Estimated by a model fitted to DFT

A nearest-neighbor pair of a vacant Zr site and substitutional Ga on the Zr sublattice in monoclinic ZrO2 was studied in ML-estimated HSE06 (remark: shallow levels aren't counted), where its energy of the -1/-3 transition below the conduction band bottom equals 3.13 eV.
Within surrogate HSE06, the As-on-Zn substitution in the first coordination shell of a single P atom replacing In in crystalline InGaZnO4, with Ga and Zn ordered in rows (remark: shallow levels aren't counted) is found to have a thermodynamic +5/+4 level above the valence band of 1.21 eV.
Vacancy-mediated Fe_Nb (V_Nb partner) in Nb (bcc) was studied in ML-estimated r2SCAN, where its migration enthalpy equals 1.05 eV.
Within ML-HSE06, Sr substituting for Si immediately neighbouring a single Ge atom replacing Si in 4H-SiC [P63mc] is found to have a binding energy for Ge_Si(0) + Sr_Si(+2) → Ge_Si–Sr_Si(+2) of -0.06 eV.
Interstitial phosphorus diffusion in AlN [P63mc] (wurtzite, charge +3) was studied in ML-predicted r2SCAN, where its activation energy for migration equals 1.59 eV.
Bi migration by the interstitial mechanism in Ge [Fd-3m] (diamond-cubic, charge +1) was studied in surrogate HSE06, where its activation energy for migration equals 1.19 eV.
Within ML-predicted HSE06, the As_N-K_Ga complex in wurtzite GaN (remark: shallow levels aren't counted) is found to have a (+2/+1) level measured from the valence band maximum of 0.63 eV.
Within ML-HSE06, an extra, interstitial N atom beside substitutional N on the O sublattice in monoclinic HfO2 [P21/c] is found to have a binding energy when E_F lies at the conduction band's bottom of -0.56 eV.